compound & symmetry & case & theory & remark & result \\
\hline
Ir & Fm$\bar{3}$m, No. 225 & Fe at infinite dilution & ML-DFT-r2SCAN & - & enthalpy of solution from the pure element -0.38 eV \\
Ta$_{3}$B$_{2}$ & P4/mbm, No. 127 & - & ML-DFT-r2SCAN & - & orientation-averaged linear expansion coefficient α(300 K) 4.9 ×10⁻⁶ K⁻¹ \\
SnTe$_{12}$Mo$_{3}$Ru$_{2}$ & Cm, No. 8 & - & ML-r2SCAN+rVV10 & - & formation enthalpy -0.24 eV atom⁻¹ \\
orthorhombic Ca$_{2}$SiO$_{4}$ (100) on top of cubic BaSnO$_{3}$ (110) & - & - & ML-r2SCAN+rVV10 & this method failed a lab check & W$_{sep}$ 1.24 J m-2 \\